Rough figures, taken from calculations and perturbed at random.

Question: For a H interstitial defect complexed with a S atom occupying a C lattice site in 4H-silicon carbide (P6_3mc) (remark: S_C–H_i(+3) is lower with its parts further apart), what is the metastable ε(+3/+2) − Ev in approximate HSE06? Answer: about 1.20 eV.
System: the GaAs/Ge(110) heterojunction with P replacing an interfacial Ge atom (1.46 × 10¹⁴ atoms per square centimeter); functional: approximate r²SCAN; energy on the substitutional site in the first atomic layer of Ge relative to the main interface site: -0.01 eV.
What does approximate r²SCAN give for the GB segregation energy at the energetically preferred site of chromium in tungsten at 500 K? -0.73 eV.
For Hf_i migration in aluminium oxide (Al2O3) (C2/m, θ-phase, 2+ charge state) (remark: r2SCAN's barrier changed by +0.30 eV from the smaller supercell to the larger, so it may not be converged in the cell's size), the migration energy barrier along the [0 1 0] direction at the approximate HSE06 level of theory is about 3.34 eV.
For a system consisting of Na as an interstitial at the interface of Si0.5Ge0.5 on Ge(001) (1.55×10¹⁴ per cm²) (remark: the alloy is an ordered stand-in), the approximate HSE06 partition energy in Si0.5Ge0.5 relative to Ge is about 0.02 eV.
We consider Ti on Al's site next to interstitial H in alpha-Al2O3 (R-3c), for which the approximate PBE0 ε(0/-1) − Ev is 5.80 eV.
We report the approximate HSE06 maximum saddle-point energy of jumps in which the solute moves for diffusion of the C_O-Vac_O complex in beryllia (BeO) (P6_3mc, wurtzite, neutral charge state) as about 1.49 eV.
